{"formula": "Fr2ZnSe2", "sg": "Ibam, no. 72", "xc": "ML-r2SCAN+rVV10", "predicted electronic band gap [eV]": 2.4}
{"formula": "hexagonal HfB2(10-11) grown on cubic TmAu(110)", "xc": "ML-r2SCAN+rVV10", "remark": "this method failed a lab check", "work of separation W_sep [J/m²]": 2.9}
{"formula": "Ba2SnGeTe4", "sg": "P2/m", "case": "(111) surface, from the bulk band edges", "xc": "ML-r2SCAN+rVV10", "IP [eV]": 4.2}
{"formula": "amorphous Si46Ca21Zn17B16 oxide", "xc": "ML-r2SCAN+rVV10", "remark": "a learned potential made the glass", "formation energy per atom (E_form) [eV per atom]": -2.8}
{"formula": "K4(TiO3)2·3H2O", "sg": "C2/c, no. 15", "xc": "ML-GW (G0W0 from r2SCAN)", "predicted electronic band gap [eV]": 7.1}
{"formula": "Pd4NbC4(100) slab", "sg": "C2/m, no. 12", "xc": "an ML model of the study of adsorption in HSE06+D4 (starting from r2SCAN's structures)", "E_ads of OH (HSE06+D4) [eV]": 0.1}
{"formula": "Hf3Rh2Al", "sg": "P4/mmm", "case": "(103) surface", "xc": "ML-r2SCAN meta-GGA", "surface energy σ [J/m²]": 1.7}
{"formula": "CsMg2Zn4Si8O24", "sg": "P2", "case": "(001) surface", "xc": "ML-r2SCAN meta-GGA", "IP [eV]": 5.9}